Estimated by a model fitted to DFT

When the interface between Pt(001) and Si-terminated Ti<sub>3</sub>SiC<sub>2</sub>(0001) is calculated with ML-r2SCAN+rVV10 (remark: this method has passed no lab check, and failed one on pairs that react), the separation work is 5.6 J/m^2.

We ran ML-r2SCAN+rVV10 on ScRh<sub>3</sub>(100) grown on CuInS<sub>2</sub>(101) (remark: this method failed a lab check: work of separation) and found that its ideal work of separation (W<sub>sep</sub>) is 2.6 J/m^2.